Values estimated by a neural network for possibly hypothetical materials

1. hexagonal Ba2Mo3O8 (barium molybdenum oxide) [P63mc, No. 186]: ML-r2SCAN+U CB1–CB2 separation within the CBM spin channel 0.00 eV
2. monoclinic Mg2TiPbO6 (magnesium titanium lead oxide) [C2, No. 5]: ML-r2SCAN vibrational part of the static dielectric constant 11.7